Surrogate-model predictions

Compound  Theory  Remark  Result
Al(100) on top of BaH₂(011)  ML-r²SCAN+rVV10  this method failed a lab check: work of separation  ideal work of separation (W_sep) 0.94 J m⁻²
Sr(111) on top of Ga-terminated Ti₂GaC(0001)  ML-r²SCAN+rVV10  this method has passed no lab check, and failed one on pairs that react  separation work 1.82 J m⁻²